Machine-learning estimates for possibly hypothetical materials (not calculations)

At the ML-HSE06 level, SiHCl2 [R3m] shows a predicted lowest direct bandgap of 5.3 eV.
At the ML-r²SCAN+U shifted to the HSE06 gap level, the calcium gold yttrium oxide Ca2AuYO5 [P1] shows a predicted excess of the optical onset over the energy gap of 0.30 eV.
According to ML-r²SCAN+rVV10, the Ir(001)/NaF(110) interface (remark: this method failed a lab check) has a work of adhesion (lesser of the work of separation and twice the metal surface energy) of 0.7 J/m^2.
At the ML-r²SCAN+U level, Na2NiCrF7 [Imma] shows a magnetic moment of 0.16 Bohr magnetons per atom.
According to ML-r2SCAN, the sodium lead fluoride Na2PbF6 [P321] has a maximum longitudinal piezoelectric modulus e of 0.1 C/m².
According to ML-r²SCAN+rVV10, Ce2BiS [R-3m] has a reflectivity at 550 nm of 37 %.
According to ML-r²SCAN+rVV10, the Fe(110)/TiAl-terminated Ti3AlC(001) interface has an interface spacing of 2.1 angstrom.
According to ML-HSE06, K2MnP2O7 [P-1] has a below-gap reflectance of 0.047.
According to ML-r²SCAN+rVV10, ZnTl2TeS3 [P2/m] has an elastic tensor component C44 of 11 GPa.
At the ML-r2SCAN level, the nickel germanide Ni7Ge4 [P-6m2] shows a ρ0 × λ of 13 ×10⁻¹⁶ Ω m².
According to ML-r2SCAN, Cu5Ag5Sb2Pd4 [P42/nmc] has a largest site-resolved magnetic moment of 0.21 μ_B.
At the ML-r2SCAN level, the cesium bismuth tungsten oxide CsBiW2O8 [C2/c] shows an average phonon frequency of 335 1/cm.
At the ML-r²SCAN+rVV10 level, the cadmium zinc sulfide CdZnS4 [P21/c] (at 300 K) shows a phonon thermal conductivity parallel to c of 2.5 W/m·K.
According to ML-r2SCAN, Sc12Ga2Co6Ag [R-3m] has an interband ε2 at 5 eV of 7.3.
According to ML-r2SCAN, the copper tantalum oxide Cu3Ta7O19 [P63/m] has an elastic tensor component C33 of 401 GPa.
At the ML-r2SCAN level, TiNb3AlV2C3 [P3m1] shows a phonon contribution to the Helmholtz free energy (T = 100 K) of 64 meV per atom.